Estimates for ideal, clean interfaces

hexagonal BaAg$_{5}$(10$\bar{1}$0)/tetragonal HfSiO$_{4}$(110) | ML-estimated r2SCAN+rVV10 (remark: this method failed a lab check: work of separation) | work of separation: 0.78 J/m²
monoclinic NbSb$_{2}$(10$\bar{1}$)/tetragonal AlInP$_{2}$(100) [zincblende (110)] | ML-estimated r2SCAN+rVV10 (remark: this method failed a lab check: work of separation) | work of separation: 0.9 J/m²
P42/nmc HfO2(101) on P-6m2 InSe(0001) | ML-estimated r2SCAN+rVV10 | work of separation: 0.31 J/m²
monoclinic GdNbO$_{4}$(010)/orthorhombic Sr$_{3}$P$_{4}$(010) | ML-estimated r2SCAN+rVV10 | work of separation: 0.88 J/m²
hexagonal Ti(10$\bar{1}$0)/orthorhombic V$_{2}$B$_{3}$(111) | ML-estimated r2SCAN+rVV10 | work of separation: 5.32 J/m²
I4/mcm W2B(001) on I4/mmm Sr2TiO4(001) | ML-estimated r2SCAN+rVV10 (remark: this method failed a lab check: work of separation) | work of separation: 1.45 J/m²
Pm-3m VTc(110) on P-421c Pd4S(001) | ML-estimated r2SCAN+rVV10 | work of separation: 4.57 J/m²
cubic ZrMo$_{2}$(111)/cubic LaH$_{2}$(111) | ML-estimated r2SCAN+rVV10 | work of separation: 2.45 J/m²
cubic InTe(100)/tetragonal HfSiS(001) | ML-estimated r2SCAN+rVV10 | work of separation: 0.34 J/m²
Si-terminated FeSi-structured CoSi(111) covered by TiN(001) | ML-estimated r2SCAN+rVV10 (remark: this method has passed no lab check, and failed one on pairs that react) | work of separation: 1.88 J/m²
cubic BaMoO$_{3}$(111)/cubic Pd(100) | ML-estimated r2SCAN+rVV10 | work of separation: 3.4 J/m²
cubic BAs(110)/tetragonal LaOF(100) | ML-estimated r2SCAN+rVV10 | work of separation: 0.52 J/m²
cubic NaH(100)/cubic Lu$_{2}$Ti$_{2}$O$_{7}$(100) | ML-estimated r2SCAN+rVV10 | work of separation: 0.92 J/m²
Fm-3m Al(111) on I4/mcm Mo5Ge3(101) | ML-estimated r2SCAN+rVV10 | work of separation: 2.97 J/m²
hexagonal Nb$_{3}$Se$_{4}$(10$\bar{1}$0)/rhombohedral Y$_{2}$C(10$\bar{1}$4) | ML-estimated r2SCAN+rVV10 | work of separation: 1.43 J/m²
cubic Rb$_{2}$O(110)/orthorhombic AlTaO$_{4}$(010) | ML-estimated r2SCAN+rVV10 | work of separation: 1.55 J/m²
TiAl-terminated antiperovskite-structured Ti$_{3}$AlC(001) covered by Sr(001) | ML-estimated r2SCAN+rVV10 (remark: this method has passed no lab check, and failed one on pairs that react) | work of separation: 1.32 J/m²
monoclinic Y$_{2}$S$_{3}$(10$\bar{1}$)/orthorhombic CaCl$_{2}$(100) | ML-estimated r2SCAN+rVV10 | work of separation: 0.65 J/m²
cubic PtP$_{2}$(110)/cubic BaZrO$_{3}$(110) | ML-estimated r2SCAN+rVV10 | work of separation: 1.43 J/m²
P-421c Pd4S(100) on P21/m HfS3(001) | ML-estimated r2SCAN+rVV10 (remark: this method failed a lab check: work of separation) | work of separation: 1.08 J/m²
cubic Mo$_{3}$Al$_{2}$C(100)/orthorhombic TiB(001) | ML-estimated r2SCAN+rVV10 | work of separation: 5.09 J/m²
tetragonal Ga$_{2}$AsP(100) [zincblende (110)]/tetragonal CuGaSe$_{2}$(110) | ML-estimated r2SCAN+rVV10 | work of separation: 1.56 J/m²
hexagonal MoP(0001)/W(110) [Im$\bar{3}$m] | ML-estimated r2SCAN+rVV10 | work of separation: 5.94 J/m²
orthorhombic Cd$_{2}$GeAs$_{4}$(001)/cubic Cs$_{2}$SnCl$_{6}$(100) | ML-estimated r2SCAN+rVV10 | work of separation: 0.19 J/m²
orthorhombic LaRh(010)/cubic Cu(111) | ML-estimated r2SCAN+rVV10 | work of separation: 2.27 J/m²
Fm-3m ErSb(100) on Pm-3m PbTiO3(100) | ML-estimated r2SCAN+rVV10 (remark: this method failed a lab check: work of separation) | work of separation: 1.17 J/m²
monoclinic Pd$_{5}$B$_{2}$(100)/cubic PrPt$_{2}$(110) | ML-estimated r2SCAN+rVV10 | work of separation: 3.12 J/m²
P213 PdGa(111) on I41/a HfGeO4(112) | ML-estimated r2SCAN+rVV10 (remark: this method failed a lab check: work of separation) | work of separation: 1.58 J/m²
P-62m NaO(10-10) on Fm-3m PbS(110) | ML-estimated r2SCAN+rVV10 | work of separation: 1.28 J/m²
Fm-3m K2SnCl6(110) on Pmn21 AgCd2GaS4(100) | ML-estimated r2SCAN+rVV10 | work of separation: 0.28 J/m²
Pm-3m MgAg(110) on Im-3m Nb(111) | ML-estimated r2SCAN+rVV10 | work of separation: 2.55 J/m²
cubic Co$_{2}$MnSn(100)/trigonal Ba$_{5}$Nb$_{4}$O$_{15}$(0001) | ML-estimated r2SCAN+rVV10 (remark: this method failed a lab check: work of separation) | work of separation: 1.24 J/m²